# A fitted model's guesses for known or invented materials (not calculations)

ML-r2SCAN+rVV10 with HSE06 band edges predicts that W(110) on CaCO3(10−14) (calcite structure) has an electron barrier of 3.24 eV.
ML-DFT-r2SCAN predicts that Tm₈Zn₃InPd₁₂ (P4₂/mnm) has a plasma frequency of 3.84 eV.
ML-r2SCAN+rVV10 predicts that Sn6SiO8 (F-43m) has an electron effective mass of 0.54 m_e.
ML-DFT-r2SCAN predicts that Li₄Ce₃YSe₈ (R3̄m) (temperature: 300) has a mean lattice thermal conductivity with one isotope of each element at 300 K by the Boltzmann equation in r2SCAN of 1.66 W/(m K).
ML-DFT-r2SCAN predicts that a (101̄0) slab of Ag₂CoHfS₄ (P3̄m1) has an ionization potential of 5.66 eV.
ML-r2SCAN with HSE06 band edges gives Ru at the Si position in CaMg₃SiN₄ (I4₁/a) (at the chemical potential limit most favorable to the defect) (remark: further charges may be stable) a formation energy with Fermi level in mid gap of 2.85 eV.
ML-r2SCAN with HSE06's shift gives non-crystalline Sn₂₄.₇Ge₈.₇O₆₆.₇ (remark: a learned potential made the glass; this method failed a lab check) an estimated Tauc gap of 2.44 eV.
ML-DFT-r2SCAN gives Sc₃Al₂₄Ni₁₄AuS (Pm) a plasma frequency of 3.70 eV.
ML-r2SCAN+rVV10 with HSE06 band edges gives Ni at the Te position in MoTe₂ (P6̄m2) (remark: further charges may be stable) a transition level above valence band (+1/0) of 0.33 eV.
ML-DFT-r2SCAN gives a dilute Ni solute in Hf (P63/mmc) a heat of solution from its element of 0.69 eV.
ML-DFT-r2SCAN gives Ta₂Cr₃B₄ (C2/m) a shear modulus of 199 GPa.
ML-DFT-r2SCAN predicts that a neutral missing Pb atom in Pb₃Si (I4̄) (Pb-rich conditions) has a formation energy of 0.78 eV.
ML-DFT-r2SCAN gives the (112) surface of TaCo2B4 (Immm) a work function of 4.84 eV.
ML-DFT-r2SCAN gives amorphous Zr58Nb22Al11Ta9 oxide (remark: a learned potential made the glass) a static dielectric constant of 21.6.
ML-DFT-r2SCAN gives the (001) surface of Sn2Mo3 (I4/mmm) a work function of 4.41 eV.
ML-DFT-r2SCAN gives Tl₂Se (P6₃/mmc) an estimated band gap of 0.09 eV.
ML-DFT-r2SCAN gives a (116) slab of BaNiCuP₂ (I4̄m2) an adsorption energy of H by r2SCAN of -0.19 eV.
ML-DFT-HSE06 gives Ir₂ZrTe₂S₄ (P6̄m2) an estimated band gap of 0.00 eV.
ML-DFT-r2SCAN gives MgZn₃Te₄ (R3m) an estimated band gap of 1.86 eV.
ML-r2SCAN+rVV10 gives amorphous Bi66Nb17Si17 oxide (remark: a learned potential made the glass) a density of 7.04 g/cm³.
ML-r2SCAN+U and HSE06 gives Sr₃Ta₂MnO₉ (P4₂/mcm) a static dielectric constant of 50.1.
ML-DFT-r2SCAN predicts that non-crystalline silver-gallium-antimony-selenium (41 at.% Ag, 20 at.% Ga, 5 at.% Sb and 34 at.% Se) (remark: a learned potential made the glass) has a static dielectric constant of 20.1.
ML-DFT-r2SCAN gives CoAsO₄ (C2/c) (T = 300 K) an isotopically pure lattice thermal conductivity of 7.7 W/(m K).
ML-DFT-r2SCAN gives LiY2Mg2AlB12 (C2/m) a shear modulus of 134 GPa.
ML-DFT-r2SCAN gives CeZn₃ (C2/m) a plasma frequency of 2.57 eV.
ML-r2SCAN+rVV10 with HSE06 band edges predicts that a missing F atom in TaOF₃ (Cmcm) (at the chemical potential limit most favorable to the defect) (remark: further charges may be stable) has a formation energy with Fermi level in mid gap of -1.81 eV.
ML-DFT-r2SCAN gives a (121) slab of PtBe₄ (I4/m) a work function of 4.98 eV.
ML-DFT-r2SCAN gives a (010) slab of CaV₂O₄ (Pmm2) an ionization potential of 3.08 eV.
ML-DFT-HSE06 gives Sm on Ag's site in AgAlS2 (I-42d) (remark: further charges may be stable; 4f levels left out) a transition level above valence band (+1/0) of 2.67 eV.
ML-r2SCAN+rVV10 predicts that amorphous N46Se38H16 at 2.984 g/cm³ (remark: a learned potential made the glass) has a Young's modulus of 126 GPa.
ML-r2SCAN+rVV10 gives amorphous As30Si29Se41 (remark: a learned potential made the glass) a density of 3.65 g/cm³.
ML-r2SCAN+rVV10 gives bilayer TaI3 (remark: this method failed a lab check) a work of separation of 0.232 J/m².